Machine-learning estimates, not calculations

LuTaO4(010)/TeO2(110) by ML-predicted r²SCAN+rVV10 => work of separation (WoS) 0.65 J/m^2
Ru(0001) on CeO2(110) (fluorite structure) by ML-predicted r²SCAN+rVV10 (remark: this method failed a lab check: a work of adhesion's change between two substrates) => interfacial cleavage energy 1.86 J/m^2